Approximate values from a learned model for possibly hypothetical materials.

[ML-r2SCAN meta-GGA] Re in Cu at 900 K: intergranular segregation free energy = -0.26 eV
[ML-r2SCAN meta-GGA] Ir in Ru at 600 K: intergranular segregation free energy = -0.16 eV
[ML-r2SCAN meta-GGA] boron in aluminum at 800 K: intergranular segregation free energy = -0.77 eV
[ML-r2SCAN meta-GGA] tin in copper at 400 K: intergranular segregation free energy = -0.63 eV
[ML-r2SCAN meta-GGA] rhodium in platinum at 600 K: intergranular segregation free energy = 0.07 eV
[ML-r2SCAN meta-GGA] potassium in ruthenium at 700 K: intergranular segregation free energy = -1.71 eV
[ML-r2SCAN meta-GGA] yttrium in titanium at 600 K: intergranular segregation free energy = -0.26 eV
[ML-r2SCAN meta-GGA] Li dissolved in Co (hcp) at 800 K: intergranular segregation free energy = -0.19 eV
[ML-r2SCAN meta-GGA] germanium in nickel at 750 K: intergranular segregation free energy = -0.37 eV
[ML-r2SCAN meta-GGA] Te in Al at 400 K: intergranular segregation free energy = -1.10 eV
[ML-r2SCAN meta-GGA] Sb in Au at 750 K: intergranular segregation free energy = -0.34 eV
[ML-r2SCAN meta-GGA] lead in titanium at 550 K: intergranular segregation free energy = -0.35 eV
[ML-r2SCAN meta-GGA] palladium in aluminum at 550 K: intergranular segregation free energy = -0.38 eV
[ML-r2SCAN meta-GGA] B in Ni at 650 K: intergranular segregation free energy = -1.61 eV
[ML-r2SCAN meta-GGA] bismuth in nickel at 500 K: intergranular segregation free energy = -1.16 eV
[ML-r2SCAN meta-GGA] manganese in platinum at 750 K: intergranular segregation free energy = 0.09 eV
[ML-r2SCAN meta-GGA] ruthenium in gold at 550 K: intergranular segregation free energy = -0.10 eV
[ML-r2SCAN meta-GGA] Co in hcp Co at 550 K: intergranular segregation free energy = -0.10 eV
[ML-r2SCAN meta-GGA] tellurium in copper at 750 K: intergranular segregation free energy = -0.92 eV
[ML-r2SCAN meta-GGA] mercury in platinum at 650 K: intergranular segregation free energy = -0.33 eV
[ML-r2SCAN meta-GGA] indium in aluminum at 650 K: intergranular segregation free energy = -0.50 eV
[ML-r2SCAN meta-GGA] indium in copper at 850 K: intergranular segregation free energy = -0.54 eV
[ML-r2SCAN meta-GGA] Cl in Au at 500 K: intergranular segregation free energy = -0.55 eV
[ML-r2SCAN meta-GGA] tin in copper at 700 K: intergranular segregation free energy = -0.61 eV